# Neural-network predictions for materials that may not exist

Within ML-r2SCAN+rVV10, monolayer PtTe2 on Cr(110) is found to have a work of separation without relaxation of 2.0 J/m^2.
Within ML-r²SCAN, Sr2CaAl7 (space group P-4m2) is found to have a B0 of 50 GPa.
The (100) surface of Sr2InAl (space group P4/mmm) was studied in an ML model of the study of adsorption in HSE06+D4 (starting from r2SCAN's structures), where its adsorption energy of hydrogen from HSE06 with the D4 dispersion correction equals -0.6 eV.
Within ML-r2SCAN with HSE06 band edges, Ni at the Ge position in eulytine-type Bi₄Ge₃O₁₂ (under the most favorable growth conditions for the defect) (remark: further charges may be stable) is found to have a defect formation energy with EF halfway between the VBM and CBM of 0.7 eV.